Throughout this document, values are a machine-learned model's estimates of what the named functional would produce, not calculations or measurements. Some random noise has been added.

We report the ML-estimated HSE06 neutral complex binding energy for N on a host lattice site next to substitutional Si in germanium as 0.1 eV.
For a system consisting of Mo at an interstitial site bound to a vacant site bordered by one C in substitutional positions in Ge (remark: all defects neutral), the ML-estimated HSE06 stepwise interstitial binding energy is about 4.9 eV.
For the defect in Ge (Fd-3m) made by adding an extra C atom between lattice sites to a dopant-vacancy complex of composition BiV (remark: all defects neutral), we find the ML-estimated HSE06 interstitial trapping energy to be 3.9 eV.
Entry for the Se_Si substitutional defect as a nearest neighbour of W at an interstitial site in SiGe (F-43m): ML-estimated HSE06 neutral-pair binding energy (positive when the pair is more stable than its separate neutral parts) = about 0.16 eV.
According to ML-estimated HSE06, the binding energy (energy released when two neutral defects form a neutral pair) for the nearest-neighbour pair of Ba on the Si sublattice and an extra Ag atom between lattice sites in Si equals 2.88 eV.
For the pair binding energy (energy of the isolated neutral defects minus that of the neutral pair) for the nearest-neighbour pair of a substitutional Nb atom and an interstitial Zn atom in silicon, the ML-estimated HSE06 value is about 3.0 eV.
According to ML-estimated HSE06, the complex binding energy (sum of the two neutral formation energies minus that of the neutral pair) for the first-neighbour pair formed by Li on the Ge sublattice and Ag occupying one Si site in SiGe, ordered as zinc blende (the real alloy is random) equals 1.57 eV.
The complex binding energy (sum of the two neutral formation energies minus that of the neutral pair) that ML-estimated HSE06 assigns to substitutional Pt on the Ge site with Zr at an interstitial site as its nearest neighbour in SiGe, ordered as zinc blende (the real alloy is random) is 1.9 eV.
Based on ML-estimated HSE06, the pairing energy (isolated neutral defects minus neutral pair, positive if bound) for Pt at an interstitial site and the O interstitial side by side in SiGe, ordered as zinc blende (the real alloy is random) is estimated at 0.87 eV.
The defect binding energy (pair and separate parts all uncharged, positive means bound) for Al at an interstitial site and Bi on a host lattice site side by side in silicon, according to ML-estimated HSE06, is 0.3 eV.
